crystal, space group, functional, CBM effective mass [mₑ]
USr4TeO10, R-3, ML-r2SCAN, 36
Rb2TlGaO4, I-4, ML-r2SCAN, 0.41
C6H8FAsO2, P41, ML-r2SCAN+rVV10, 4.8
Hf7H20C7O8, C2, ML-r2SCAN+rVV10, 4.5
Co2Zr2Hf3YLi3N10, C2/m, ML-r2SCAN, 0.69
nickel pyrovanadate, Pmmm, ML-r2SCAN+U, 4.6
AlMn4Ca8B7O24, C2/m, ML-r2SCAN+U, 0.62
potassium metathioborate, Amm2, ML-r2SCAN, 1.19
In2Cd29Se24S8, P-42m, ML-r2SCAN+rVV10, 0.131
H14C19SNO3, C2/c, ML-r2SCAN+rVV10, 6.1
Be3Ga7Ag3Te11, Cm, ML-r2SCAN+rVV10, 0.28
RbCeBS4, P-1, ML-r2SCAN+rVV10, 37
MoBa2F7, P21/c, ML-r2SCAN+U, 9.6
Cs7Ca7Tl15IBr35, C2/m, ML-r2SCAN+rVV10, 0.70
melilite-type ZnBa2Ge2O7, -, ML-r2SCAN, 0.41
RbSr2VH9, Cc, ML-r2SCAN, 3.1